Estimates, from a fitted model

Columns: ML-estimated room-temperature thermal conductivity [W m⁻¹ K⁻¹]; ML-estimated Debye θ [K]
Tl3SbSe4 | 0.360 113
SrFeCu2Sn2S7 | 0.98 264
cubic Sm0.9Y0.1S (Fm-3m, cubic) | 15.7 268
GePbS2 | 0.84 192
GaNiHf | 13.2 342
FeTlH4O4 | 1.72 269
SnAs0.8ZnP1.2 | 3.29 320
Gd0.99Al0.01VO4 | 8.2 400